These calculated values have been blurred a little, so none is exact

| crystal | system | functional | binding energy of the complex for neutral pair from neutral constituents (energy released on pairing) [eV] |
|---|---|---|---|
| theta-alumina | Hf substitutional on Al adjacent to a Hf substitutional on Al | approximate hybrid DFT (HSE06) | 0.74 |